These calculated values have been blurred a little, so none is exact

approximate HSE06 gives the vacancy–Ba complex (VO–BaHf) in m-HfO2 an E(2-/3-) - E_VBM of 5.47 eV.
approximate HSE06 predicts that the F–Cl complex (FO–ClO) in m-ZrO2 has a binding energy of the complex (energy cost of separating the pair) for Cl_O^{0} + F_O^{0} → (Cl_O–F_O)^{0} of 0.45 eV.